Values estimated by a neural network for materials that may not exist (not calculations)

With ML-HSE06 + SOC, we obtain for the interface of InxGa1−xN (x = 0.0625) with Mg0.125Cd0.25Zn0.625O grown on In0.25Al0.75N(10−10) (remark: this method failed a lab check) an Ev(first layer) - Ev(second layer) of -0.01 eV.
Calculations on a-Hf0.55Al0.45O0.815N0.64 with ML-r²SCAN with HSE06's shift (remark: a learned potential made the glass; this method failed a lab check) yield a predicted Tauc-plot optical bandgap of 3.69 eV.
With ML-DFT-r2SCAN, we obtain for Mg2PdF8 (C2/m) an effective mass of holes of 6.5 mₑ.
Calculations on Cr2Ni2Cu intermetallic (No. 15) with ML-DFT-r2SCAN yield a plasma energy ħω_p of 2.20 eV.
Calculations on the rubidium vanadium oxide Rb4V2O7 (No. 12) with ML-r²SCAN+U yield a G of 14.3 GPa.
With ML-r²SCAN+rVV10 with HSE06 band edges, we obtain for Hf(0001) deposited on MgS(100) (remark: this method failed a lab check) an Ec − EF at the interface of 0.28 eV.
Calculations on WSe2 monolayer contacted by Nb2CS2 with ML-r²SCAN+rVV10 with HSE06 band edges (remark: this method failed a lab check) yield an Ec − EF at the interface of 1.85 eV.
Calculations on a MgF2(110)/ZnSe(100) junction, fit 2 with ML-r²SCAN+rVV10 with HSE06 band edges yield an Ev(film) - Ev(substrate) of -5.91 eV.
With ML-DFT-r2SCAN, we obtain for the (01-18) surface of CuNi4 intermetallic (No. 166) an electron work function of 4.76 eV.
With ML-DFT-r2SCAN, we obtain for the (1 0 0) surface of Zr4Mo intermetallic (No. 87) an electron work function of 3.29 eV.
Calculations on amorphous 50.4Al2O3–37.6SiO2–12ZrO2 (mol%) with ML-r²SCAN+rVV10 (remark: a learned potential made the glass) yield an energy of formation ΔEf of -3.17 eV per atom.
Calculations on Ba4TeSe2S (No. 74) with ML-r²SCAN and r²SCAN+rVV10 yield a total (electronic + ionic) dielectric constant of 12.7.